Estimated by a model fitted to DFT

Crystal & Symmetry & System & Method & Result \\
\hline
molybdenite (MoS2) & P63/mmc & one Te atom in place of a host S atom next to an interstitial H atom & ML-estimated HSE06 & energy gain upon Te_S(0) + H_i(+1) → Te_S–H_i(+1) 0.09 eV \\
InGaZnO4 & P2/m & Mg on In's site next to Y on In's site, an ordered alloy & ML-HSE06 & pair binding energy for a Fermi level at the conduction band's bottom 0.06 eV \\
3C-SiC & F-43m & complex of In in place of one Si atom and a H_i interstitial & surrogate HSE06 & fixed-charge binding energy for In_Si(-1) + H_i(+1) → In_Si–H_i(0) 1.19 eV \\
wurtzite AlN & P63mc & substitutional Mn on the Al site immediately neighbouring In on the Al sublattice & surrogate HSE06 & pair binding energy at total charge -1 -0.02 eV \\